Estimates, from a fitted model

# ML-estimated total thermal conductivity [W/(m K)]; ML-estimated θ_D [K]; ML-estimated formation enthalpy [eV/atom]; ML-estimated bulk modulus [GPa]
Li0.7Na0.3GaSe2 2.3, 231, -1.05, 38
CuCo0.4Sn1.6S4 1.1, 288, -0.52, 67
Cs0.6Ag0.4InSe2 0.47, 149, -0.82, 22
Nb0.2Ti0.8C0.982 39, 866, -0.94, 250
KEu(STe4)2 (space group No. 15) 0.62, 146, -0.54, 26
Rb0.75Cs0.25GaO2 (space group No. 15) 2.5, 303, -2.13, 64
Sr4ErB3O10 1.6, 409, -3.25, 80
CoI3 1.1, 122, -0.26, 14